Values estimated by a neural network for real and hypothetical materials:

1. Pt1 Rh2 Y1 (R-3m): ML-r2SCAN shear modulus 77 GPa
2. Ni1 O4 W1 (R3c): ML-r2SCAN shear modulus 67 GPa
3. Te22 W7 (P1): ML-r²SCAN+rVV10 shear modulus 16.7 GPa
4. Bi8 Ca4 Cd4 Li7 Lu1 (I-4m2): ML-r²SCAN+rVV10 shear modulus 27.1 GPa